To the reader: each result here is what a machine-learned model estimates the named functional would give, not a calculation or measurement. Some random noise has been added.

Entry for a substitutional Sb impurity at the N site complexed with a substitutional vanadium impurity at the Si site in β-silicon nitride (P63/m): ML-predicted DFT-HSE06 pairing energy (neutral pair from neutral constituents, energy released on pairing) = 1.1 eV.
ML-predicted DFT-HSE06 | molybdenum-site hafnium complexed with an oxygen interstitial in 2H-molybdenum disulphide | binding energy (energy cost of separating the pair) for neutral defects | about 0.4 eV
If ML-predicted DFT-r2SCAN is used for V (bcc) on SiGe(110) with the aluminum interstitial at the interface (remark: an idealized interface), the resulting best-site segregation energy is -2.8 eV.
The predicted binding energy (positive if they attract) (between neutral defects) for the Y_Ge–S_Ge complex in diamond-cubic germanium (Fd-3m, cubic), using ML-predicted DFT-HSE06, is 2.98 eV.
The ML-predicted r²SCAN+rVV10 result for the interfacial work of separation (both surfaces relaxed, impurity retained by the one that binds it more strongly) of a layer of Pb(111) on a substrate of MgO(110) with 6.7 atoms/nm² of carbon sandwiched between them (remark: this method failed a lab check: a work of adhesion's change between two substrates) is 0.6 J m⁻².
The short answer is that the ML-predicted DFT-HSE06 binding energy for neutral defects (positive = bound) for the vacancy–bismuth complex (Va(Si)–Bi(Ge)) in zinc-blende Si0.5Ge0.5 (ordered alloy) is 1.8 eV.
Method: ML-predicted DFT-HSE06; property: binding energy (positive if they attract) (between neutral defects); structure: Si_O–Ca_Hf in monoclinic hafnium dioxide (P2₁/c); value: about 3.2 eV.
